Surrogate-model predictions

1. crystalline InGaZnO4, with Ga and Zn ordered in rows, Be on the Ga site paired with substitutional Zr on the Ga sublattice: ML-HSE06 binding energy (positive if they attract) (Be_Ga(-1) + Zr_Ga(+1) → Be_Ga–Zr_Ga(0)) 0.59 eV
2. rutile SnO2, Lu on Sn's site next to a vacancy of Sn: ML-estimated HSE06 fixed-charge binding energy for Lu_Sn(0) + v_Sn(0) → Lu_Sn–v_Sn(0) 1.97 eV
3. baddeleyite-type HfO2, first-neighbour pair formed by an extra N atom between lattice sites and the Al-on-Hf substitution: ML-estimated HSE06 complex binding energy for total charge +4 2.31 eV
4. C [Fd-3m], interstitial Cr next to interstitial O: ML-HSE06 neutral binding energy 3.5 eV
5. BN [F-43m], sulfur atom occupying a nitrogen site beside phosphorus replacing a boron atom: ML-predicted HSE06 complex binding energy for total charge +1 0.51 eV
6. bixbyite In2O3 [Ia-3], single O atom replacing In and a vacancy on the O sublattice on neighbouring sites: ML-HSE06 binding energy (positive if they attract) (between neutral defects) 2.58 eV
7. wurtzite GaN, nearest-neighbour configuration of Si substituting for Ga and a vacancy on the N sublattice: estimated HSE06 energy released by the reaction Si_Ga(+1) + v_N(+1) → Si_Ga–v_N(+2) -0.93 eV
8. β-Ga2O3 [C2/m], As_Ga-N_O complex: ML-HSE06 binding energy of the complex formed via As_Ga(+2) + N_O(+3) → As_Ga–N_O(+5) -1.71 eV
9. silicon, V_Si-Cr_i pair: estimated HSE06 binding energy of the pair in charge state -1 2.68 eV
10. m-ZrO2, Ge in place of one Zr atom next to W replacing a Zr atom: ML-HSE06 energy gain upon Ge_Zr(0) + W_Zr(+2) → Ge_Zr–W_Zr(+2) 0.47 eV
11. zinc-blende GaAs [F-43m], Na on the Ga sublattice paired with Si occupying one As site at nearest-neighbour distance: ML-estimated HSE06 pair binding energy at total charge 0 0.64 eV
12. MgO [Fm-3m], Hf_Mg-Te_O pair: ML-estimated HSE06 neutral binding energy 0.66 eV
13. diamond-cubic Ge [Fd-3m], Li_Ge-Zn_Ge pair: ML-estimated HSE06 energy gain upon Li_Ge(-1) + Zn_Ge(-2) + h⁺ → Li_Ge–Zn_Ge(-2) 0.58 eV
14. orthorhombic Si2N2O, Te in place of one O atom beside a F atom occupying a N site: ML-HSE06 binding energy of the +2 complex 0.76 eV
15. zinc-blende ZnSe, C_Se-Cd_Zn pair: ML-HSE06 binding energy (positive if they attract) (Fermi level at mid-gap) 0.17 eV
16. α-Al2O3, single Cu interstitial and As at a site normally held by O side by side: estimated HSE06 defect-pair binding energy for As_O(+2) + Cu_i(+2) → As_O–Cu_i(+4) -0.53 eV
17. Hf0.5Zr0.5O2 in hafnia's polar orthorhombic form, with Hf and Zr in alternate (001) planes, single B atom replacing Zr directly beside Ga substituting for O: estimated HSE06 pair binding energy (B_Zr(-1) + Ga_O(0) → B_Zr–Ga_O(-1)) 2.29 eV
18. wurtzite AlN, complex of Sn occupying one Al site and substitutional Fe on the Al site at nearest-neighbour separation: surrogate HSE06 fixed-charge binding energy (q = +1) 0.01 eV
19. CaF2 [Fm-3m], In on Ca's site next to W on Ca's site: surrogate HSE06 binding energy of the -1 complex 0.95 eV
20. quartz-type GeO2, first-neighbour pair formed by one Li atom in an interstitial position and a single P atom replacing Ge: ML-HSE06 association energy for P_Ge(+1) + Li_i(-1) → P_Ge–Li_i(0) 1.71 eV
21. 4H-SiC, B_C-Se_C complex: ML-estimated HSE06 complex binding energy for total charge -1 0.31 eV
22. HfSiO4 [I41/amd], N_i interstitial beside P on the Si site: ML-predicted HSE06 binding energy (positive if they attract) (Fermi level at the conduction band's bottom) -1.54 eV
23. rhombohedral LaAlO3, La at a site normally held by O next to a single Cu interstitial: ML-estimated HSE06 binding energy (positive if they attract) (La_O(+5) + Cu_i(+1) → La_O–Cu_i(+6)) 0.01 eV
24. anatase TiO2, first-neighbour pair formed by an interstitial N atom and Zr at a site normally held by Ti: surrogate HSE06 pair binding energy for a Fermi level at mid-gap 0.02 eV
25. β-Si3N4, Sc on Si's site next to a vacancy of N: ML-HSE06 pair binding energy for a Fermi level at the conduction band's bottom -0.24 eV
26. SiGe, ordered as zinc blende (the real alloy is random), Ba substituting for Si adjacent to substitutional N on the Ge site: ML-predicted HSE06 energy lowering upon pairing, Ba_Si(-1) + N_Ge(0) → Ba_Si–N_Ge(-1) 2.32 eV
27. α-quartz SiO2, substitutional Se on the O site and a single K atom replacing Si side by side: estimated HSE06 binding energy, neutral complex from neutral partners 4.45 eV
28. bixbyite Y2O3, nearest-neighbor pair of Mn at an Y site and a Ge_Y substitution: surrogate HSE06 reaction energy gain for Ge_Y(+1) + Mn_Y(+1) → Ge_Y–Mn_Y(+2) 0.23 eV
29. tetragonal SrTiO3, Sn at a site normally held by Sr with one Mn atom in place of a host Ti atom as its nearest neighbour: ML-HSE06 neutral complex dissociation energy 1.59 eV
30. hexagonal La2O3, C occupying one O site next to the Na interstitial: ML-estimated HSE06 binding energy of the pair in charge state +1 0.3 eV
31. zircon-type ZrSiO4, Ba_Si-Cd_Zr pair: estimated HSE06 reaction energy gain for Ba_Si(0) + Cd_Zr(-1) → Ba_Si–Cd_Zr(-1) 1.38 eV
32. zinc-blende AlAs, Al on the As sublattice next to the Cr interstitial: ML-HSE06 binding energy of the complex formed via Al_As(0) + Cr_i(+1) → Al_As–Cr_i(+1) 1.34 eV